Estimates for ideal, clean interfaces

{"compound": "orthorhombic FeAl₃Si₂(001) on top of hexagonal ruthenium(101̄0)", "method": "surrogate r2SCAN+rVV10", "W_sep [J/m²]": 5}
{"compound": "cubic SrMg(110) on top of cubic TmAu(110)", "method": "surrogate r2SCAN+rVV10", "W_sep [J/m²]": 1.57}
{"compound": "α-Ta(111) on top of bcc lithium(110)", "method": "surrogate r2SCAN+rVV10", "W_sep [J/m²]": 2.22}
{"compound": "F-43m InAs(100) on P4/nmm BiOF(001)", "method": "surrogate r2SCAN+rVV10", "W_sep [J/m²]": 0.43}
{"compound": "Fm-3m ZrB12(100) on Pm-3m HoMg(110)", "method": "surrogate r2SCAN+rVV10", "W_sep [J/m²]": 3.58}
{"compound": "barium(110)/strontium molybdate(IV) (110)", "method": "surrogate r2SCAN+rVV10", "remark": "this method has passed no lab check, and failed one on pairs that react", "W_sep [J/m²]": 1.45}
{"compound": "α-Pt₂Si(112) on top of CsCl-type YbIn(100)", "method": "surrogate r2SCAN+rVV10", "W_sep [J/m²]": 3.11}
{"compound": "Td-WTe₂(001) on top of cubic strontium sulfide (100)", "method": "surrogate r2SCAN+rVV10", "remark": "this method failed a lab check: work of separation", "W_sep [J/m²]": 0.37}
{"compound": "iridium(001)/C-terminated tungsten carbide (0001)", "method": "surrogate r2SCAN+rVV10", "remark": "this method has passed no lab check, and failed one on pairs that react", "W_sep [J/m²]": 6.07}
{"compound": "bcc lithium(110) on top of tetragonal TaMoN(001)", "method": "surrogate r2SCAN+rVV10", "W_sep [J/m²]": 1.58}
{"compound": "bcc vanadium(111) on top of cubic vanadium nitride (100)", "method": "surrogate r2SCAN+rVV10", "W_sep [J/m²]": 3.8}
{"compound": "β-Ta₂N(101̄0) on top of CaCu5-type YCo₅(101̄0)", "method": "surrogate r2SCAN+rVV10", "W_sep [J/m²]": 4.39}
{"compound": "wurtzite-stannite Cu₂MgSiSe₄(010) on top of hexagonal neodymium oxide (0001)", "method": "surrogate r2SCAN+rVV10", "W_sep [J/m²]": 0.72}
{"compound": "P63/mmc Cd(10-11) on Pm-3m YbHg(100)", "method": "surrogate r2SCAN+rVV10", "W_sep [J/m²]": 1.92}
{"compound": "P42/mnm TiO2(101) on R-3c ScBO3(10-11)", "method": "surrogate r2SCAN+rVV10", "W_sep [J/m²]": 1.04}
{"compound": "antiperovskite Ti₃AlC(111) on top of orthorhombic CaTi₂O₄(010)", "method": "surrogate r2SCAN+rVV10", "W_sep [J/m²]": 3.29}
{"compound": "orthorhombic barium zinc oxysulfide (011) on top of rhombohedral zinc hexafluorostannate (011̄2)", "method": "surrogate r2SCAN+rVV10", "W_sep [J/m²]": 0.47}
{"compound": "cubic ruthenium aluminide (110) on top of tetragonal Nb₃B₂(100)", "method": "surrogate r2SCAN+rVV10", "W_sep [J/m²]": 4.85}
{"compound": "P4/mmm NbIr(100) on Fm-3m BaSe(100)", "method": "surrogate r2SCAN+rVV10", "remark": "this method failed a lab check: work of separation", "W_sep [J/m²]": 1.51}
{"compound": "P-4m2 Si3Ge(110) [diamond structure (100)] on C2/m As2Te3(001)", "method": "surrogate r2SCAN+rVV10", "W_sep [J/m²]": 1.26}
{"compound": "trigonal hafnium ditelluride (0001) on top of cubic potassium magnesium fluoride (100)", "method": "surrogate r2SCAN+rVV10", "remark": "this method failed a lab check: work of separation", "W_sep [J/m²]": 0.23}
{"compound": "tetragonal chromium dioxide (101) on top of C15 LuIr₂(111)", "method": "surrogate r2SCAN+rVV10", "W_sep [J/m²]": 3.51}
{"compound": "fcc cobalt(100) on top of cubic lutetium monosulfide (100)", "method": "surrogate r2SCAN+rVV10", "W_sep [J/m²]": 2.15}
{"compound": "α-Th(100) on top of Td-TaIrTe₄(001)", "method": "surrogate r2SCAN+rVV10", "W_sep [J/m²]": 1.45}